Using Na2KP? Its ML-estimated melting temperature is 930 kelvins. ZnSiPt has an ML-estimated melting point T_m of approximately 1715 K. Rb2TiSe3O9 (P63/m)? ML-estimated melting temperature is 888 K. Per our discussion, Sb18S11 has an ML-estimated melting point of 854 K.